Surrogate-model predictions

1. ZnTe(100) with a Pd(100) overlayer: ML-predicted r²SCAN+rVV10 (remark: this method failed a lab check: work of separation) work of separation per unit area 2.34 J/m²